Estimates for ideal, clean interfaces

- WSi2(110)/HfW2(111): ML-r2SCAN+rVV10 work of separation per unit area 5.22 J/m^2
- c-BN(110)/YAlO3(100): ML-r2SCAN+rVV10 work of separation per unit area 2.08 J/m^2
- Ir(111)/Zr2Se(100): ML-r2SCAN+rVV10 work of separation per unit area 3.28 J/m^2
- NbAs2(001)/CuGaSe2(101): ML-r2SCAN+rVV10 (remark: this method failed a lab check: work of separation) work of separation per unit area 1.52 J/m^2
- InI(001)/AgScO2(01-12): ML-r2SCAN+rVV10 work of separation per unit area 0.68 J/m^2
- Ni2Ge(100)/Ta2C(10-10): ML-r2SCAN+rVV10 work of separation per unit area 4.52 J/m^2
- KMgF3(110)/ZnF2(110): ML-r2SCAN+rVV10 work of separation per unit area 1.04 J/m^2
- Zr5Ge3(10-10)/BaZnF4(010): ML-r2SCAN+rVV10 (remark: this method failed a lab check: work of separation) work of separation per unit area 1.1 J/m^2
- RbSmO2(0001)/hexagonal GaN(10-10): ML-r2SCAN+rVV10 work of separation per unit area 0.49 J/m^2
- TiB(101)/ZrW2(100): ML-r2SCAN+rVV10 work of separation per unit area 5 J/m^2
- monoclinic HfZrO4(001) [ferroelectric hafnia (100)]/TbN(100): ML-r2SCAN+rVV10 work of separation per unit area 1.82 J/m^2
- LaPt2(100)/Mo2B(001): ML-r2SCAN+rVV10 work of separation per unit area 3.71 J/m^2
- Ir3Ge7(110)/CoGa(110): ML-r2SCAN+rVV10 work of separation per unit area 2.77 J/m^2
- I41/amd WB(001) on Pm-3m RuAl(110): ML-r2SCAN+rVV10 work of separation per unit area 5 J/m^2
- Cu(111) on LaInO3(010) (orthorhombic perovskite structure): ML-r2SCAN+rVV10 (remark: this method failed a lab check: a work of adhesion's change between two substrates) interface separation energy 2 J/m^2
- YIr2(100)/ScS(100): ML-r2SCAN+rVV10 work of separation per unit area 2.27 J/m^2
- PaAs2(001)/Cu2ZnGeSe4(001): ML-r2SCAN+rVV10 (remark: this method failed a lab check: work of separation) work of separation per unit area 1.18 J/m^2
- Fd-3m ZrMo2(110) on R-3m RbLaS2(10-14): ML-r2SCAN+rVV10 (remark: this method failed a lab check: work of separation) work of separation per unit area 1.5 J/m^2
- PrH2(111)/SrY2O4(100): ML-r2SCAN+rVV10 (remark: this method failed a lab check: work of separation) work of separation per unit area 0.76 J/m^2
- Cmc21 Ag5SbS4(010) on Fm-3m KH(110): ML-r2SCAN+rVV10 work of separation per unit area 0.65 J/m^2
- YZn(100)/ZrN(100): ML-r2SCAN+rVV10 work of separation per unit area 2.13 J/m^2
- CoAl(110)/W-terminated WC(0001) (tungsten carbide type) interface: ML-r2SCAN+rVV10 (remark: this method has passed no lab check, and failed one on pairs that react) interface separation energy 4.86 J/m^2
- W2C(010)/HfRu(110): ML-r2SCAN+rVV10 work of separation per unit area 4.68 J/m^2
- δ-NbN(100)/TaO2(100): ML-r2SCAN+rVV10 work of separation per unit area 1.32 J/m^2
- Ni(110)/ZnO(10-10): ML-r2SCAN+rVV10 (remark: this method failed a lab check: work of separation) work of separation per unit area 1.88 J/m^2
- IrO2(100)/Ga2AsP(112) [zincblende (110)]: ML-r2SCAN+rVV10 (remark: this method failed a lab check: work of separation) work of separation per unit area 1.99 J/m^2
- TiAl(101)/MgB2(10−11) (aluminium diboride type) interface: ML-r2SCAN+rVV10 (remark: this method has passed no lab check, and failed one on pairs that react) interface separation energy 3.4 J/m^2
- Hf2Te(001)/HgF2(110): ML-r2SCAN+rVV10 (remark: this method failed a lab check: work of separation) work of separation per unit area 2.23 J/m^2
- TaMoN(001)/PdGa(100): ML-r2SCAN+rVV10 work of separation per unit area 1.66 J/m^2
- TiAl(101)/Zr-terminated ZrB2(0001) (aluminium diboride type) interface: ML-r2SCAN+rVV10 (remark: this method has passed no lab check, and failed one on pairs that react) interface separation energy 3.82 J/m^2
- V(111)/Ni3P(110): ML-r2SCAN+rVV10 work of separation per unit area 4.28 J/m^2
- CaMg2Bi2(0001)/CdTe(111)B: ML-r2SCAN+rVV10 work of separation per unit area 0.93 J/m^2